Machine-learning estimates, not calculations

[ML-predicted HSE06] 4H-SiC (P63mc), substitutional Zn on the Si site directly beside a single P atom replacing C (remark: shallow levels aren't counted): transition level above valence band (+1/0) = 0.09 eV
[ML-predicted HSE06] wurtzite ZnO (P63mc), substitutional iron on the zinc sublattice beside substitutional silver on the zinc sublattice (remark: shallow levels aren't counted): transition level for 0/-1 relative to the VBM = 2.32 eV
[ML-estimated HSE06] monoclinic ZrO2, Hf on Zr's site next to interstitial Mn (remark: shallow levels aren't counted): thermodynamic charge transition level (0/-1) from the valence band = 4.54 eV
[estimated HSE06] monoclinic HfO2, interstitial copper beside boron in place of one hafnium atom: binding energy with pair and constituents neutral = 5.68 eV
[ML-HSE06] β-Si3N4, Zn-on-Si substitution and one Mg atom in place of a host Si atom on neighbouring sites: pair binding energy at total charge -2 = 0.04 eV
[ML-HSE06] β-Ga2O3, Se on O's site next to Zn on Ga's site (remark: shallow levels aren't counted): transition level above valence band (+1/-1) = 1.93 eV
[surrogate HSE06] Hf0.5Zr0.5O2 in hafnia's polar orthorhombic form, with Hf and Zr in alternate (001) planes, Mn interstitial beside Mg at a Zr site: energy gain upon Mg_Zr(-2) + Mn_i(+4) → Mg_Zr–Mn_i(+2) = 2.67 eV
[ML-estimated HSE06] wurtzite AlN (P63mc), Ni interstitial beside substitutional C on the Al sublattice: pair binding energy (C_Al(-1) + Ni_i(0) → C_Al–Ni_i(-1)) = 2.17 eV
[ML-estimated HSE06] bulk 2H-MoS2, Mo on S's site next to interstitial O: binding energy (positive if they attract) (between neutral defects) = 0.27 eV
[surrogate HSE06] Si-I, In_Si-Zn_Si complex (remark: shallow levels aren't counted): +1/0 ionization level above the VBM = 0.01 eV
[surrogate HSE06] bulk 2H-WSe2, Ti_W substitution next to a missing Se atom: complex binding energy with E_F at the conduction band's bottom = -0.08 eV
[ML-r2SCAN] rutile SnO2, Cd_Sn + V_Sn complex [-6]: migration energy = 2.1 eV
[ML-estimated HSE06] wurtzite GaN, nearest-neighbor pair of N on the Ga site and substitutional As on the N sublattice: binding energy (positive if they attract) (Fermi level at mid-gap) = 1.86 eV
[ML-estimated HSE06] orthorhombic Si2N2O, interstitial Cr atom and substitutional N on the Si site on neighbouring sites (remark: shallow levels aren't counted): transition level for 0/-1 relative to the VBM = 3.16 eV
[surrogate HSE06] diamond, complex of N replacing a C atom and a K interstitial (remark: shallow levels aren't counted): location of ε(+1/0) above the valence band edge = 2.76 eV
[estimated HSE06] cubic Sc2O3 (Ia-3), single O vacancy in the first coordination shell of a single Cd atom replacing Sc: binding energy with pair and constituents neutral = 3.98 eV
[ML-predicted r2SCAN] CdTe (F-43m), vacancy-mediated Nb diffusion, zinc-blende, on Cd's site, paired with a vacancy of Cd, charge -2: long-range migration barrier = 1.57 eV
[surrogate HSE06] α-Al2O3, titanium on the aluminum site beside a P_O substitution: stabilization energy of the pair in P_O(0) + Ti_Al(+1) → P_O–Ti_Al(+1) = 0.61 eV
[ML-HSE06] diamond-cubic Ge, complex of substitutional As on the Ge sublattice and a C atom at an interstitial site: binding energy evaluated at the conduction band's bottom = 0.76 eV
[ML-predicted HSE06] BN (F-43m), Fe on B's site next to interstitial H: binding energy of the neutral pair = 2.51 eV
[ML-r2SCAN] Y2O3 (Ia-3), +2 state of the interstitial Hf atom, bixbyite: kinetic barrier to long-range diffusion = 2.01 eV
[estimated HSE06] CuAu-type InGaAs2, Fe on In's site next to Ti on Ga's site, an ordered alloy: binding energy for E_F pinned at the conduction band's bottom = 0.32 eV
[estimated HSE06] α-quartz SiO2, first-neighbour pair formed by substitutional As on the O site and one K atom in an interstitial position (remark: shallow levels aren't counted): transition level above valence band (+2/+1) = 1.61 eV
[ML-estimated HSE06] rutile GeO2 (P42/mnm), Ga_Ge-F_i pair: neutral complex dissociation energy = 0.92 eV
[estimated HSE06] zinc-blende ZnTe, Zr substituting for Zn in the first coordination shell of the Ge_Zn substitutional defect: binding energy (positive if they attract) (Ge_Zn(0) + Zr_Zn(+2) → Ge_Zn–Zr_Zn(+2)) = 0.26 eV
[ML-predicted HSE06] YOF (R-3m), Pd interstitial, q = 0, rhombohedral: long-range migration barrier = 1.29 eV
[ML-HSE06] rhombohedral LaAlO3 (R-3c), substitutional copper on the lanthanum sublattice next to lithium in place of one lanthanum atom: binding energy (positive if they attract) (Fermi level at the conduction band's bottom) = -0.23 eV
[ML-HSE06] tetragonal SnO, H_i defect and one Si atom in place of a host Sn atom on neighbouring sites: neutral binding energy = 0.44 eV
[ML-estimated HSE06] zinc-blende InP, V_In-Fe_i pair (remark: shallow levels aren't counted): -1/-2 level below the conduction band minimum = 0.01 eV
[ML-estimated HSE06] HfSiO4 (I41/amd), Mn interstitial next to the Zn-on-Hf substitution: binding energy (positive if they attract) (between neutral defects) = 8.17 eV
[ML-estimated r2SCAN] GaP, mobile interstitial S in the +2 charge state, zinc-blende: hopping barrier for long-range diffusion = 1.43 eV
[surrogate HSE06] zinc-blende SiGe, one C atom in place of a host Ge atom directly beside the P-on-Ge substitution, an ordered alloy: binding energy (positive if they attract) (between neutral defects) = -0.05 eV